Formula	Symmetry	Functional	Absorptive part ε2 of the complex permittivity for 633 nm light
trigonal Cu5W2	P31m, no. 157	ML-r2SCAN	25
monoclinic Al2La3Sn4	C2/m, no. 12	ML-r2SCAN	19
orthorhombic AlCu14Sb	Amm2, no. 38	ML-r2SCAN	13
orthorhombic Ag30Ba21Ca21Zr	Amm2, no. 38	ML-r2SCAN	8